Estimates for ideal, clean interfaces

compound, theory, remark, result
Pm-3m RbGeI3(100) on I4/mmm Ba2ZrO4(001), ML-r2SCAN+rVV10, -, work of separation per unit area 0.54 J m-2
PbTe(100)/NiSi3P4(100) interface, ML-r2SCAN+rVV10, -, work of separation per unit area 0.46 J m-2
NbAs2(001)/Ti2O(01-11) interface, ML-r2SCAN+rVV10, -, work of separation per unit area 2.9 J m-2
Sn(100)/ThRh3(110) interface, ML-r2SCAN+rVV10, -, work of separation per unit area 3.73 J m-2
Ti2GaN(10-11)/MgSe2(100) interface, ML-r2SCAN+rVV10, this method failed a lab check: work of separation, work of separation per unit area 2.24 J m-2
Pm-3m ThTe(110) on F-43m GaSb(110), ML-r2SCAN+rVV10, this method failed a lab check: work of separation, work of separation per unit area 1.25 J m-2
Im-3m Cr(110) on Fm-3m Pt(100), ML-r2SCAN+rVV10, -, work of separation per unit area 5.77 J m-2
VH2(111)/V3Sb(100) interface, ML-r2SCAN+rVV10, -, work of separation per unit area 2.98 J m-2
Im-3m Cr(100) on Fd-3m SrPd2(111), ML-r2SCAN+rVV10, -, work of separation per unit area 2.03 J m-2
Pm-3m ZrIr3(100) on P-3m1 TiTe2(0001), ML-r2SCAN+rVV10, -, work of separation per unit area 1.9 J m-2
Ti(0001) on N-ended Ta2N(0001) (ε-Fe2N structure), ML-r2SCAN+rVV10, "this method has passed no lab check, and failed one on pairs that react", interface separation energy 5.63 J m-2
Sr3SnO(110)/LiI(110) interface, ML-r2SCAN+rVV10, this method failed a lab check: work of separation, work of separation per unit area 0.59 J m-2
GaAs(100)/BAs(110) interface, ML-r2SCAN+rVV10, -, work of separation per unit area 1.52 J m-2
Pb2O3(10-1)/KH(100) interface, ML-r2SCAN+rVV10, -, work of separation per unit area 0.72 J m-2
Fe3Al(110)/DyH2(110) interface, ML-r2SCAN+rVV10, -, work of separation per unit area 2.07 J m-2
Mg2NF(001)/PtGeSe(010) interface, ML-r2SCAN+rVV10, -, work of separation per unit area 0.67 J m-2